Estimates, from a fitted model

ML-estimated volume per atom V₀ [Å³]:
CaSi2Ru2 | 16.91
CsErP4O12 | 14.65
LuSeO3F | 15.05
NiH10C3SCl2O2 | 11.04
P-1 Li4P2PdS8 | 20.1
LiB6S4Br6O8 | 19.71
La2YbIO4 | 19.02
Nb3NiAs6 | 17.01
LiAsPd2O4 | 12.96
Cs4F12Ga2LiRb | 18.50
Tb3Au2Sn | 24.0
CeP2H2Se6 | 23.6
SrIr0.8Pd1.2P2 | 18.10
P6/mmm NbNi6As6 | 14.13
La3Bi4Au7 | 24.4
CuH8SO8 | 8.77